RbAgZnS₂ [Cmme] by ML-HSE06 hybrid DFT -> predicted E_g 3.0 eV
CaInSb [P4/nmm] by ML-HSE06 hybrid DFT -> predicted E_g 0.0 eV